crystal  space group  case  theory  result
tetragonal BeZnSe$_2$  P$\bar{4}$m2, tetragonal  temperature: 300  ML-r²SCAN  average lattice thermal conductivity κ$_L$ at 300 K without isotope scattering (Boltzmann transport equation, r2SCAN) 26 W/m·K
monoclinic Cu$_2$CdMgSb$_8$  P2$_1$, monoclinic  temperature: 300  ML-r²SCAN+rVV10  average lattice thermal conductivity κ$_L$ at 300 K without isotope scattering (Boltzmann transport equation, r2SCAN) 1.2 W/m·K
AgCuCdPSe4  I-4  at 300 K  ML-r²SCAN  lattice thermal conductivity κ$_l$ in the absence of isotopic disorder 0.6 W/m·K
cubic Y$_4$C$_3$  I$\bar{4}$3d, cubic  temperature: 300  ML-r²SCAN  average lattice thermal conductivity κ$_L$ at 300 K without isotope scattering (Boltzmann transport equation, r2SCAN) 4 W/m·K